Surrogate-model predictions

rock-salt ZrN, vacancy-mediated strontium diffusion on the nitrogen sublattice
functional: ML-DFT (r2SCAN)
migration barrier: 3.33 eV

3C-SiC, interstitial molybdenum (Moᵢ) diffusion, q=+4
functional: ML-estimated hybrid DFT (HSE06)
migration barrier: 2.92 eV

tetragonal ZrO₂, vacancy-mediated nitrogen diffusion on the oxygen sublattice, q=-1
functional: surrogate DFT (r2SCAN)
migration barrier: 2.45 eV

cuprite Cu₂O, interstitial titanium (Tiᵢ) diffusion, q=+1
functional: estimated hybrid DFT (HSE06)
migration barrier: 0.72 eV